These calculated values have been blurred a little, so none is exact

| compound | symmetry | system | functional | fixed-charge binding energy for Al_Hf(-1) + F_O(+1) → Al_Hf–F_O(0) [eV] |
|---|---|---|---|---|
| HfO2 | Pca21 | one F atom in place of a host O atom and the Al_Hf substitutional defect side by side | approximate HSE06 | 0.75 |